# Estimates from a network trained on simulations for possibly hypothetical materials (not calculations)

ML-HSE06 gives a-Si9Te91 (remark: a learned potential made the glass) an estimated band gap excluding tail states of 1.24 eV.

ML-r2SCAN+U gives Mn6Be3CdCo2O12 in Cmcm a bulk modulus K of 156 GPa.

ML-HSE06 predicts that Zr substituting for La (ZrLa) in LaAuHf2N4 in Cmcm (remark: further charges may be stable) has an ε(0/1+) − Ev of 0.94 eV.

ML-r2SCAN+rVV10 predicts that CoTi3Se6S2 in C2/m has a ħω_p of 2.02 eV.